# Estimates from a network trained on simulations for known or invented materials

We ran ML-r²SCAN on NbS2Tl [P63/mmc] and found that its estimated direct-gap volume deformation potential a_V is 0.18 eV.

We ran ML-r²SCAN+U on CrFO4S [C2/c] and found that its estimated direct-gap volume deformation potential a_V is -3.73 eV.

We ran ML-r²SCAN on BaIrO4 [Cmc21] and found that its estimated direct-gap volume deformation potential a_V is 0.54 eV.

When NaFeAl4O8 [P2/m] is calculated with ML-r²SCAN+U, the estimated direct-gap volume deformation potential a_V is -0.03 eV.

When MgS2Zn [P-4m2] is calculated with ML-r²SCAN, the estimated direct-gap volume deformation potential a_V is -4.81 eV.

When InO6SbZr [P21/c] is calculated with ML-r²SCAN+rVV10, the estimated direct-gap volume deformation potential a_V is -8.41 eV.

When BaC2F6N8O4 [C2/c] is calculated with ML-r²SCAN+rVV10, the estimated direct-gap volume deformation potential a_V is 0.77 eV.

When C4H4NaF4N2NbO [Cmce] is calculated with ML-r²SCAN+rVV10, the estimated direct-gap volume deformation potential a_V is 1.23 eV.